Machine-learning estimates, not calculations

Pm-3m HoHg(110) on Fm-3m Ni(111) was studied in ML-estimated r2SCAN+rVV10, where its work of separation equals 3.1 J/m². V (111)/ScPt3 (111) was studied in ML-estimated r2SCAN+rVV10, where its work of separation equals 4.5 J/m². Within ML-estimated r2SCAN+rVV10, Bi2SiO5 (100)/La2GeI2 (0001) is found to have a work of separation of 0.2 J/m². Within ML-estimated r2SCAN+rVV10, CaMg2As2 (0001)/BaHCl (001) is found to have a work of separation of 0.3 J/m². Within ML-estimated r2SCAN+rVV10, I4/mcm Zr2Ni(110) on P42/mnm Ti2N(210) is found to have a work of separation of 3.6 J/m². Rb2TeCl6 (110)/RbAu (110) was studied in ML-estimated r2SCAN+rVV10, where its work of separation equals 0.3 J/m². Fm-3m ThSe(100) on I4/mmm Sr2TiO4(001) was studied in ML-estimated r2SCAN+rVV10 (remark: this method failed a lab check: work of separation), where its work of separation equals 0.9 J/m². Pm-3m ErMg(110) on Fm-3m Cs2SnCl6(110) was studied in ML-estimated r2SCAN+rVV10 (remark: this method failed a lab check: work of separation), where its work of separation equals 1.7 J/m². MoP (10-11)/TaNi2 (112) was studied in ML-estimated r2SCAN+rVV10, where its work of separation equals 4.4 J/m². NdPt2 (110)/Rb2Se (110) was studied in ML-estimated r2SCAN+rVV10 (remark: this method failed a lab check: work of separation), where its work of separation equals 1.1 J/m². Within ML-estimated r2SCAN+rVV10, Cu (001) on TaN (10−11) (ε-TaN structure) (remark: this method has passed no lab check, and failed one on pairs that react) is found to have a work of separation of 2.8 J/m². Ir3Si (110)/Si (100) was studied in ML-estimated r2SCAN+rVV10 (remark: this method failed a lab check: work of separation), where its work of separation equals 5.5 J/m². Within ML-estimated r2SCAN+rVV10, KErTe2 (10-11)/ZnCr2O4 (110) is found to have a work of separation of 1 J/m². VN (100)/ThGe (100) was studied in ML-estimated r2SCAN+rVV10, where its work of separation equals 1.6 J/m². I4/mmm CaO2(001) on P42/mnm SnO2(100) was studied in ML-estimated r2SCAN+rVV10, where its work of separation equals 0.7 J/m². P4/mmm PdHg(101) on P-6m2 GaSe(0001) was studied in ML-estimated r2SCAN+rVV10 (remark: this method failed a lab check: work of separation), where its work of separation equals 0.4 J/m².